Approximate values from a learned model for possibly hypothetical materials (not simulated directly)

[ML-DFT (r2SCAN)] AgZn2GaS4 (space group I-42m): average linear thermal expansivity at room temperature = 7.5 ppm/K
[ML-r²SCAN+rVV10, quasi-harmonic to first order] Sc4P3Se (space group Pm): mean linear thermal expansion coefficient at room temperature from r2SCAN = 10.1 ppm/K
[ML-r²SCAN, quasi-harmonic to first order] Zr24AlV8P3 (space group P3): mean linear thermal expansion coefficient at room temperature from r2SCAN = 8.2 ppm/K
[ML-r²SCAN, quasi-harmonic to first order] Pt3Ni7 (space group C2/m): mean linear thermal expansion coefficient at room temperature from r2SCAN = 11.1 ppm/K
[ML-DFT (r2SCAN)] Ba5Ge4 (space group C2/m): average linear thermal expansivity at room temperature = 16.8 ppm/K
[ML-r²SCAN+rVV10] BaCaNiHg7Te12 (space group P6_3/mmc): average linear thermal expansivity at room temperature = 12.9 ppm/K
[ML-r²SCAN+rVV10] RaVS3 (space group Cmc21): average linear thermal expansivity at room temperature = 16.2 ppm/K
[ML-DFT (r2SCAN)] GaVO4 (gallium orthovanadate) (space group R3c): average linear thermal expansivity at room temperature = 5.1 ppm/K
[ML-DFT (r2SCAN)] simple hexagonal elemental tin: average linear thermal expansivity at room temperature = 17.0 ppm/K
[ML-DFT (r2SCAN)] ZnAlPTe (space group P-1): average linear thermal expansivity at room temperature = 6.5 ppm/K
[ML-DFT (r2SCAN)] Sr4PtWN3 (space group P3m1): average linear thermal expansivity at room temperature = 11.2 ppm/K
[ML-r²SCAN, quasi-harmonic to first order] ScNi2Ge5 (space group Immm): mean linear thermal expansion coefficient at room temperature from r2SCAN = 15.5 ppm/K